Neural-network predictions for possibly hypothetical materials (not first-principles results).

[ML-r2SCAN meta-GGA] amorphous SiO2/HfO2 with a mixed-oxide dipole layer (50% B, 50% Tl) (remark: a learned potential made the glass; this method failed a lab check; the HfO2 is largely crystalline): threshold shift = -0.925 V
[ML-HSE06+SOC] GaAs0.8125P0.1875/Si0.875Sn0.125 on GaAs0.75P0.25(001) (remark: this method failed a lab check): electron barrier from the first layer into the second = -0.47 eV
[ML-r²SCAN+rVV10 with HSE06 band edges] rhombohedral AgCaLaS2Se in R3m, substitutional Mg impurity at the La site (remark: further charges may be stable): transition level above valence band (0/-1) = 0.25 eV
[ML-r²SCAN+rVV10] I4/mmm Y2BiO2(001) on R3c LiNbO3(11-20) (remark: this method failed a lab check): work of separation = 2.32 J/m²
[ML-r2SCAN meta-GGA] tetragonal Ga2Pt9Ti in P4/mmm: shear modulus = 89 GPa
[ML-r2SCAN meta-GGA] 3C-SiC(001)–RuSb interface: interface energy = 1.36 J/m²
[ML-r2SCAN meta-GGA] orthorhombic Fe3Ni2Pd(151) in Cmmm: adsorption energy of CO by r2SCAN = -1.68 eV
[ML-HSEsol] KRh2ScB2S6 in P-3: predicted band gap = 1.59 eV
[ML-r²SCAN+rVV10] rhombohedral GdO2Tl in R-3m: energy of formation = -2.55 eV/atom
[ML-r2SCAN meta-GGA] crystalline Zr3MoSc4/a-Al2O3, interfacial oxygen 4.5 nm⁻² (remark: a learned potential made the glass; this method failed a lab check): effective work function = 3.34 eV
[ML-r²SCAN+rVV10] amorphous Co82Mg18 oxynitride with 6% N (remark: a learned potential made the glass): density = 5.15 g/cm³
[ML-r2SCAN meta-GGA] orthorhombic Ge2LaNi2(001) in Cmcm: work function = 2.27 eV
[ML-RPBE] tetragonal Ir2NiTa(102) in P4/mmm: adsorption energy of H by RPBE = -0.61 eV
[ML-HSE06+SOC] Al0.8125Ga0.1875As/Al0.875Ga0.125As0.875Sb0.125 on In0.4375Ga0.5625As(110) (remark: this method failed a lab check): hole barrier from the first layer into the second = -0.12 eV
[ML-r²SCAN+rVV10 with HSE06 band edges] Nb(110) on Ta2O5(110) (B-type pentoxide structure): electron barrier = 0.73 eV
[ML-r²SCAN+U] monoclinic AgFe2O10P2 in P2_1/c: hole mass = 3.7 m_e
[ML-r2SCAN meta-GGA] KHgSn in C2/m, Hg and K on each other's sites, charge: 0: energy to exchange two nearby atoms = 1.16 eV
[ML-r²SCAN+rVV10] orthorhombic AgLaSeTe(100) in Fdd2: ionization energy = 5.17 eV
[ML-G0W0 with spin-orbit coupling] monoclinic C2O6Sn in P2_1/c: predicted band gap = 6.45 eV
[ML-HSE06+SOC] In0.125Al0.6875Ga0.1875P–GaP heterointerface, coherently strained to (001)-oriented GaAs (remark: this method failed a lab check): hole barrier from the first layer into the second = -0.46 eV
[ML-r2SCAN meta-GGA] monoclinic Bi2NiO5 in P2_1/c, neutral O vacancy, O-rich conditions: defect formation energy = 0.98 eV
[ML-r²SCAN+rVV10 with HSE06 band edges] cubic GaP(100)/orthorhombic Bi2S3(100) heterojunction: valence offset (film less substrate) = 1.16 eV
[ML-r2SCAN meta-GGA] BaSr2Pd3 in P21/m: predicted band gap = 0.00 eV
[ML-r²SCAN+rVV10] Ga4Sb3P19 in P-1, (-221) surface: ionization energy = 5.17 eV